Approximate values from a learned model for known or invented materials (not calculations):

cubic ZnS(100)/tetragonal WO3(001) heterostructure / ML-r2SCAN+rVV10 with HSE06 band edges / valence offset (film less substrate): 1.66 eV
tetragonal CaHCl(001)/tetragonal SnO(001) heterostructure / ML-r2SCAN+rVV10 with HSE06 band edges / valence offset (film less substrate): -3.06 eV
trigonal Si3N4(10-10)/cubic KMgF3(110) heterostructure / ML-r2SCAN+rVV10 with HSE06 band edges / valence offset (film less substrate): 4.44 eV
Fd-3m Mg2GeO4(111) on Pm-3m SrZrO3(110), fit 2 / ML-r2SCAN+rVV10 with HSE06 band edges / valence offset (film less substrate): -0.79 eV
cubic Si(111)/tetragonal CdZnTe2(100) [zincblende (110)] heterostructure / ML-r2SCAN+rVV10 with HSE06 band edges / valence offset (film less substrate): 0.54 eV
tetragonal SrMoO4(001)/cubic CaO(100) heterostructure / ML-r2SCAN+rVV10 with HSE06 band edges / valence offset (film less substrate): -1.98 eV
R-3 CaPdF6(01-12) on P63/mmc BN(0001) / ML-r2SCAN+rVV10 with HSE06 band edges / valence offset (film less substrate): -3.14 eV
rhombohedral GeTe(11-20)/rhombohedral AlF3(0001) heterostructure / ML-r2SCAN+rVV10 with HSE06 band edges / valence offset (film less substrate): 7.04 eV
orthorhombic InGaN2(100) [wurtzite (11-20)]/cubic InP(110) heterostructure, lattice match 2 / ML-r2SCAN+rVV10 with HSE06 band edges / valence offset (film less substrate): -0.60 eV
tetragonal AlInP2(100) [zincblende (110)]/hexagonal CaP(10-10) heterostructure / ML-r2SCAN+rVV10 with HSE06 band edges / valence offset (film less substrate): -0.73 eV
hexagonal WS2(0001)/monoclinic BiSe2(10-1) heterostructure / ML-r2SCAN+rVV10 with HSE06 band edges / valence offset (film less substrate): 0.04 eV
Pnna BiNbO4(010) on P4mm BaTiO3(100) / ML-r2SCAN+rVV10 with HSE06 band edges / valence offset (film less substrate): -0.24 eV
P-3m1 HfS2(0001) on I-42d SiO2(001) / ML-r2SCAN+rVV10 with HSE06 band edges / valence offset (film less substrate): 3.19 eV
orthorhombic Zn2SnO4(100) [spinel (110)]/cubic InP(100) heterostructure / ML-r2SCAN+rVV10 with HSE06 band edges / valence offset (film less substrate): -1.72 eV
tetragonal Ba2ZnN2(001)/tetragonal GeO2(100) heterostructure / ML-r2SCAN+rVV10 with HSE06 band edges / valence offset (film less substrate): 3.39 eV
Pn-3m Ag2O(110) on P-4m2 InGaP2(100) [zincblende (110)] / ML-r2SCAN+rVV10 with HSE06 band edges / valence offset (film less substrate): -0.38 eV